## amorphous Si57Zr22Fe21 oxide
ML-r²SCAN+rVV10 results
remark: a learned potential made the glass
density: 3.29 g cm⁻³

## amorphous Sr89Cu11 oxide
ML-r²SCAN+rVV10 results
remark: a learned potential made the glass
density: 4.50 g cm⁻³

## amorphous Nb0.41Ta0.3Ti0.16Si0.13O2.35
ML-r²SCAN+rVV10 results
remark: a learned potential made the glass
density: 4.94 g cm⁻³

## amorphous Fe0.66Nb0.25B0.09
ML-r2SCAN results
remark: a learned potential made the glass
density: 7.89 g cm⁻³